monoclinic SbBi3Se6 (P2_1/m) was studied in ML-r2SCAN+rVV10 shifted to the HSE06 gap, where its n (E ∥ c, λ = 589 nm) equals 4.87. Within ML-r2SCAN+rVV10 shifted to the HSE06 gap, orthorhombic K2CaCdAs2 (Ibam) is found to have a n (E ∥ c, λ = 589 nm) of 3.26. Within ML-r2SCAN+U shifted to the HSE06 gap, tetragonal PtTe2O5 (P4_2/nbc) is found to have a n (E ∥ c, λ = 589 nm) of 2.36. orthorhombic CsNaReBr5Cl (Fdd2) was studied in ML-r2SCAN+rVV10 shifted to the HSE06 gap, where its n (E ∥ c, λ = 589 nm) equals 2.01. orthorhombic C10H13Br2N (Fdd2) was studied in ML-r2SCAN+rVV10 shifted to the HSE06 gap, where its n (E ∥ c, λ = 589 nm) equals 1.79. Within ML-r2SCAN+rVV10 shifted to the HSE06 gap, monoclinic PaP2S6 (Cm) is found to have a n (E ∥ c, λ = 589 nm) of 2.36. rhombohedral BaPb2(CO3)2F2 (R-3m) was studied in ML-r2SCAN shifted to the HSE06 gap with spin–orbit coupling, where its n (E ∥ c, λ = 589 nm) equals 1.82. Within ML-r2SCAN shifted to the HSE06 gap, trigonal ScTiRuO6 (P-31c) is found to have a n (E ∥ c, λ = 589 nm) of 2.65.